Estimates from a network trained on simulations (not first-principles results):

Within ML-r2SCAN+rVV10, NaAsH₂O₂ in bilayer form (remark: this method failed a lab check) is found to have a work of separation of 0.230 J/m^2.

Within ML-r2SCAN+rVV10, FrNaCdSe₂ (001) (space group I-4m2, tetragonal) is found to have a surface energy σ of 0.35 J/m^2.

Within ML-r2SCAN+rVV10 with HSE06 band edges, a film of Be (0001) on SrO-terminated cubic perovskite-type SrTiO₃ (001) is found to have a barrier height Φ_Bn of 1.70 eV.

PbTiO3/CaHfS3 on PrScO3(001) was studied in an ML model of a dielectric-dependent hybrid+SOC (remark: this method failed a lab check), where its ΔE_v (PbTiO₃ relative to CaHfS₃) equals 1.29 eV.

Within ML-DFT (r2SCAN), Li₂HfTa₂TiGe₃B₁₆ (space group Pmm2, orthorhombic) is found to have an average linear thermal expansion coefficient at 300 K of 6.7 ppm/K.

a film of CuAu (101) on cubic perovskite-type KTaO₃ (110) was studied in ML-r2SCAN+rVV10 with HSE06 band edges, where its barrier height Φ_Bn equals -0.17 eV.

Within ML-r2SCAN+rVV10, AlO (space group R3m, rhombohedral) is found to have an average linear thermal expansion coefficient at 300 K of 6.6 ppm/K.

Within ML-r2SCAN+rVV10, C₁₃H₉FN₂O₄ (space group P2₁, monoclinic) (remark: without LO-TO splitting) is found to have a highest-frequency Γ mode without LO–TO splitting of 3259 cm⁻¹.